Rough figures, taken from calculations and perturbed at random

Q: What does approximate r2SCAN give for migration of the $\mathrm{Cl_{O}}$–$\mathrm{V_{O}}$ pair in α-quartz GeO$_{2}$ (3+ charge state) (remark: The guest and the vacancy have formal charges of one sign, so they may repel, and be kept together only by the definition)?
A: The E$_{mig}$ along [0 0 1] is 2.99 eV.

Task: estimate the approximate r2SCAN result for migration of the beryllium interstitial in zinc-blende AlAs (2+ charge state).
Answer: 3D migration barrier 0.83 eV

Task: estimate the approximate HSE06 result for migration of the cobalt interstitial in wurtzite GaN (2+ charge state, unpaired electrons: 3).
Answer: ΔE$_{m}$ for migration in the (0 0 1) plane 1.09 eV

Task: estimate the approximate r2SCAN result for migration of the $\mathrm{Mo_{Nb}}$–$\mathrm{V_{Nb}}$ pair in bcc Nb.
Answer: 3D migration barrier 1.36 eV